Every entry in this file is a machine-learned estimate of what the listed functional would return, not a calculated or measured result. Some random noise has been added.

For the binding energy (positive if they attract) (between neutral defects) of a La substitutional neighboring an interstitial Ta atom in diamond-cubic Ge (Fd-3m), ML-estimated HSE06 yields 2.3 eV.
Evaluating the relaxed separation energy per unit area for the interface between Sn(100) and TaN(101̄0) (tungsten carbide type) containing an amount of C equivalent to 1.25 ML (remark: not checked against measurements) with ML-estimated r²SCAN gives 0.2 J m⁻².
With ML-estimated HSE06, the Eb for neutral defects (positive if bound) for a hydrogen–vacancy defect pair (H_i–V_O) in rhombohedral perovskite LaAlO3 is 4.4 eV.
Within ML-estimated r²SCAN+rVV10, the work of separation after relaxation for B-ended aluminium diboride-type TaB₂(0001) coated with Cu(111), with C impurities at 1.3e15 cm⁻² at the boundary (remark: this method has passed no lab check, and failed one on pairs that react) comes to 1.1 J m⁻².
The entry for the Mn–Sc complex (Mn_{i}–Sc_{Si}) in diamond cubic elemental silicon records the ML-estimated HSE06 binding energy (positive if they attract) (between neutral defects) as 2.0 eV.
Note that the ML-estimated HSE06 complex binding energy (neutral defects, energy cost of separating the pair) for As on N's site next to H on N's site in wurtzite GaN (P63mc) is 0.6 eV.
Estimated binding energy for neutral defects (isolated defects minus complex) for a nearest-neighbor Cd_Si–Fe_i pair in diamond cubic elemental silicon (ML-estimated HSE06): 1.5 eV.
The binding energy of the complex (energy cost of separating the pair) for neutral pair from neutral constituents for a nearest-neighbor As$_\text{N}$–Ag$_\text{i}$ pair in gallium mononitride (GaN), according to ML-estimated HSE06, is 0.8 eV.
The table lists the ML-estimated r²SCAN best-site segregation energy (interface minus semiconductor interior) for an extra Pt atom between lattice sites at the interface between amorphous Sc₀.₈Y₀.₂O₁.₅ and Si(001) (remark: an idealized interface; a learned potential made the glass) as -1.43 eV.
System: a substitutional Mg atom at the plane of contact between Ba and Si(001) (remark: an idealized interface); functional: ML-estimated r²SCAN; segregation energy per dopant atom: -1.9 eV.
What does ML-estimated r²SCAN give for the relaxed work of separation (cost per unit area of detaching the film, with the impurity on the more favourable face) of V(110)/rhombohedral perovskite-type LaAlO₃(112̄0) with F impurities at 3.7e14 cm⁻² between film and substrate (remark: not checked against measurements)? 1.9 J m⁻².
Density functional theory with ML-estimated HSE06 puts the interstitial detachment energy (cost of moving the added interstitial far from the cluster, all species neutral) for the complex formed when an extra Ta atom between lattice sites joins a single Bi3V defect in diamond-cubic Ge (Fd-3m) at 1.62 eV.
ML-estimated r²SCAN interface segregation energy for C occupying one Ge site at the interface between Bi and Ge(111) (remark: an idealized interface): 0.4 eV.
The ML-estimated HSE06 functional places the binding energy of the complex for neutral defects (energy released on pairing) for Mn on Sn's site next to interstitial Nb in alpha-SnO (P4/nmm) at 1.8 eV.
